Estimates, from a fitted model

In what follows, the ML-estimated Debye temperature Θ_D of Cr₁.₈Ga₀.₂O₃ is taken as 810 K.

In what follows, the ML-estimated bandgap of Li₂HgGeSe₄ is taken as 1.80 electronvolts.

In what follows, the ML-estimated formation enthalpy of Cu3Te2 (space group P-421m) is taken as -0.13 eV/atom.

In what follows, the ML-estimated formation enthalpy of Zn₂O₃ is taken as -1.29 eV/atom.

In what follows, the ML-estimated bandgap of Ba₀.₉Sr₀.₁Ag₂GeSe₄ is taken as 1.82 electronvolts.

In what follows, the ML-estimated bandgap of Sr₂GdInTe₅ is taken as 1.47 electronvolts.

In what follows, the ML-estimated bandgap of monoclinic Sr₂Ag₂VSe₅ (C2/m, No. 12) is taken as 0.68 electronvolts.

In what follows, the ML-estimated atomic volume of Ce₄CoB₁₃ is taken as 11.50 Å³.